{"compound": "TiB (001) on a CaO (100) substrate", "method": "ML-r2SCAN+rVV10", "remark": "this method failed a lab check", "work of separation W_sep [J m⁻²]": 1.5}
{"compound": "MoB₂ (101̄4) on an Al (111) substrate, coincidence cell 3", "method": "ML-r2SCAN+rVV10", "remark": "this method failed a lab check", "work of separation W_sep [J m⁻²]": 2.8}
{"compound": "Pt (110) on a CaSO₄ (010) substrate", "method": "ML-r2SCAN+rVV10", "remark": "this method failed a lab check", "work of separation W_sep [J m⁻²]": 0.6}
{"compound": "Ag (111) on a BeO (0001)A substrate", "method": "ML-r2SCAN+rVV10", "remark": "this method failed a lab check", "work of separation W_sep [J m⁻²]": 0.8}